Machine-learning estimates, not calculations

Compound & Symmetry & System & Method & Result \\
\hline
cubic GaAs & - & calcium–nitrogen defect pair (Ca_Ga–N_As) & estimated HSE & binding energy E_b (positive means attraction) for (Ca_Ga–N_As)′ formed from Ca_Ga′ + N_As^{×} 0.89 eV \\
wurtzite ZnO & - & silicon–cobalt defect pair (Si_Zn–Co_i) & surrogate HSE & binding energy E_b (positive means attraction) for (Si_Zn–Co_i)^{•••} formed from Si_Zn^{••} + Co_i^{•} -1.23 eV \\
bixbyite In2O3 & Ia-3, cubic & calcium–potassium defect pair (Ca_In–K_i) & estimated HSE & binding energy E_b (positive means attraction) for (Ca_In–K_i)^{•} formed from Ca_In^{×} + K_i^{•} 0.33 eV \\
monoclinic ZnGaInO4 & P2/m, monoclinic & magnesium–chromium defect pair (Mg_Ga–Cr_i), an ordered alloy & ML-HSE & binding energy E_b (positive means attraction) for neutral defects 3.09 eV \\
orthorhombic Si2N2O & Cmc21, orthorhombic & carbon–lithium defect pair (C_i–Li_i) & ML-predicted HSE & binding energy E_b (positive means attraction) for neutral defects 3.32 eV \\
cubic BAs & F-43m & Be on B's site next to Te on As's site & ML-HSE & binding energy E_b (positive means attraction) for (Be_B–Te_As)^{×} formed from Be_B′ + Te_As^{•} 0.77 eV \\
cubic Cu2O & Pn-3m, cubic & carbon–vacancy defect pair (C_O–V_Cu) & ML-estimated HSE & binding energy E_b (positive means attraction) for (C_O–V_Cu)^{×} formed from C_O^{×} + V_Cu^{×} 1.24 eV \\
monoclinic HfO2 & P21/c & Fe on Hf's site next to Nb on Hf's site & estimated HSE & binding energy E_b (positive means attraction) for neutral defects 2.94 eV \\
4H-SiC & - & antimony–scandium defect pair (Sb_Si–Sc_Si) & ML-predicted HSE & binding energy E_b (positive means attraction) for Fermi energy at the conduction band edge 0.34 eV \\
monoclinic ZrO2 & - & calcium–oxygen defect pair (Ca_Zr–O_i) & surrogate HSE & binding energy E_b (positive means attraction) for (Ca_Zr–O_i)′′′′ formed from Ca_Zr′′ + O_i′′ -0.32 eV \\
MgO & Fm-3m & Ca on Mg's site next to interstitial H & estimated HSE & binding energy E_b (positive means attraction) for neutral defects 0.12 eV \\
hexagonal La2O3 & P-3m1, trigonal & calcium–chlorine defect pair (Ca_La–Cl_O) & surrogate HSE & binding energy E_b (positive means attraction) for neutral defects 5.01 eV \\